# Output of a DFT surrogate

glassy (Na2O)0.515(SiO2)0.485
functional: ML-r2SCAN+rVV10
remark: a learned potential made the glass
average nearest-neighbor bond length: 2.178 angstrom

glassy (SiO2)0.75(B2O3)0.175(P2O5)0.075
functional: ML-r2SCAN+rVV10
remark: a learned potential made the glass
average nearest-neighbor bond length: 1.549 angstrom

glassy C75H25 (mass density 1.914 g cm⁻³)
functional: ML-r2SCAN+rVV10
remark: a learned potential made the glass
average nearest-neighbor bond length: 1.451 angstrom

glassy Ge9Te57Se34 (at.%)
functional: ML-r2SCAN+rVV10
remark: a learned potential made the glass
average nearest-neighbor bond length: 2.627 angstrom